{"formula": "LaPt5/c-BN(001) stack", "xc": "ML-r2SCAN meta-GGA", "energy per unit interface area [J/m^2]": 3.7}
{"formula": "Ni(111) on C-ended W2C(110) (ζ-Fe2N structure)", "xc": "ML-r2SCAN+rVV10", "remark": "this method failed a lab check", "work of separation (WoS) [J/m^2]": 3.7}
{"formula": "Zn2V2O7(021) (C2/m) covered by BaTiO3(110) (P4mm)", "xc": "ML-r2SCAN+rVV10 with HSE06 band edges", "E_v(film) - E_v(substrate) [eV]": 0.4}
{"formula": "monolayer HfSe2 on a Cu(110) electrode", "xc": "ML-r2SCAN+rVV10 with HSE06 band edges", "remark": "this method failed a lab check", "electron Schottky barrier [eV]": 0.2}
{"formula": "Mg(0001) on MgAl2O4(001) (spinel structure)", "xc": "ML-r2SCAN+rVV10", "remark": "this method failed a lab check", "work of separation (WoS) [J/m^2]": 0.5}
{"formula": "C4Ge", "sg": "P-1", "case": "(2-10) surface", "xc": "ML-r2SCAN meta-GGA", "r²SCAN ΔE_ads(H) [eV]": -0.2}
{"formula": "sodium silver cerium bromide Na2AgCeBr8", "sg": "P-1, no. 2", "xc": "ML-r2SCAN+rVV10", "m_h* [mₑ]": 4}
{"formula": "Pb(111) on TiSi(210) (FeB structure)", "xc": "ML-r2SCAN+rVV10", "remark": "this method failed a lab check", "work of separation (WoS) [J/m^2]": 1.2}
{"formula": "manganese telluride (MnTe)", "sg": "Cmme, no. 67", "xc": "ML-r2SCAN+rVV10", "remark": "without LO-TO splitting", "highest Γ-point phonon frequency [1/cm]": 202}
{"formula": "copper zinc silicon sulfide (Cu2ZnSiS4)", "sg": "Pmn21, no. 31", "case": "C-for-Si substitution, defect formation energy minimized over growth conditions", "xc": "ML-r2SCAN with HSE06 band edges", "remark": "further charges may be stable", "formation energy with the Fermi level at midgap [eV]": 2.5}
{"formula": "HfS2(0001) (P-3m1) grown on MgF2(101) (P42/mnm), lattice match 2", "xc": "ML-r2SCAN+rVV10", "remark": "this method failed a lab check", "work of interfacial separation [J/m^2]": 0.2}
{"formula": "Pd3As2Ge3O12", "sg": "Ia-3d, no. 230", "xc": "ML-r2SCAN meta-GGA", "ε_∞ (r2SCAN)": 5.7}
{"formula": "amorphous Si22.9Al17.3O35.9N23.9", "xc": "ML-r2SCAN+rVV10", "remark": "a learned potential made the glass", "Young modulus [GPa]": 164}
{"formula": "ZnWO4(010) (P2/c) covered by SiGe(110) (F-43m)", "xc": "ML-r2SCAN+rVV10 with HSE06 band edges", "E_v(film) - E_v(substrate) [eV]": 3.8}
{"formula": "potassium iron fluoride K3Fe2F9", "sg": "P63/mmc, no. 194", "case": "(20-21)-oriented surface", "xc": "ML-r2SCAN meta-GGA", "ΔE_ads(CH3) at the r²SCAN level [eV]": 1.1}
{"formula": "CuFe(CO3)2", "sg": "C2/m, no. 12", "xc": "ML-r2SCAN+U", "modulus of rigidity (G) [GPa]": 37}
{"formula": "La2Ir2Ag intermetallic", "sg": "P4/mbm, no. 127", "case": "(110)-oriented surface", "xc": "ML-r2SCAN+rVV10", "surface formation energy [J/m^2]": 1.3}
{"formula": "Ti on amorphous ZrO2 with 2 O/nm² between them", "xc": "ML-r2SCAN meta-GGA", "remark": "a learned potential made the glass", "unrelaxed W_ad [J/m^2]": 4.8}
{"formula": "iridium zinc antimonide IrZn2Sb", "sg": "Pmn21, no. 31", "xc": "ML-r2SCAN+rVV10", "modulus of rigidity (G) [GPa]": 45}
{"formula": "Ba2Sr6Ca3CdW4O24", "sg": "P1", "xc": "ML-r2SCAN+U", "m_e* [mₑ]": 1.6}
{"formula": "yttrium titanium gallium nitride Y5Ti3Ga3N12", "sg": "C2221, no. 20", "case": "(101)-oriented surface, from the bulk band edges", "xc": "ML-r2SCAN meta-GGA", "valence band maximum below the vacuum level [eV]": 4.2}
{"formula": "amorphous Si22.2Ta6La5O66.8", "xc": "ML-r2SCAN meta-GGA", "remark": "a learned potential made the glass", "energy of formation [eV per atom]": -3.0}
{"formula": "V8Ga intermetallic", "sg": "I4/mmm, no. 139", "case": "(101)-oriented surface", "xc": "ML-DFT-LDA", "work function φ [eV]": 4.2}
{"formula": "barium indium fluoride BaInF5", "sg": "Pmc21, no. 26", "xc": "ML-r2SCAN meta-GGA", "m_h* [mₑ]": 12}
{"formula": "Os(0001) on NaTaO3(120) (orthorhombic perovskite structure)", "xc": "ML-r2SCAN+rVV10", "remark": "this method failed a lab check", "work of separation (WoS) [J/m^2]": 1.1}
{"formula": "yttrium silver manganese chloride YAgMnCl6", "sg": "P-31c, no. 163", "xc": "ML-HSE06 hybrid DFT", "predicted band gap E_g [eV]": 4.6}
{"formula": "LaRh3/InP(110) stack", "xc": "ML-r2SCAN meta-GGA", "energy per unit interface area [J/m^2]": -0.9}
{"formula": "Li2Ge2O5", "sg": "Ccc2", "xc": "ML-r2SCAN+rVV10", "ΔH_f [eV per atom]": -2.0}
{"formula": "iron-yttrium-boron glass (68 at.% Fe, 8 at.% Y and 24 at.% B)", "xc": "ML-r2SCAN meta-GGA", "remark": "a learned potential made the glass", "ρ [g/cm3]": 6.8}
{"formula": "interface of AlAs1−xPx (x = 0.8125) with InxGa1−xP (x = 0.25) on GaAs(001)", "xc": "ML-HSE06 + SOC", "remark": "this method failed a lab check", "E_v(first layer) - E_v(second layer) [eV]": -0.4}
{"formula": "iron-silicon-boron glass (81 at.% Fe, 10 at.% Si and 9 at.% B)", "xc": "ML-r2SCAN meta-GGA", "remark": "a learned potential made the glass", "ρ [g/cm3]": 7.2}
{"formula": "LiYCoSb3N5", "sg": "P-1, no. 2", "xc": "ML-r2SCAN meta-GGA", "ΔH_f [eV per atom]": -0.3}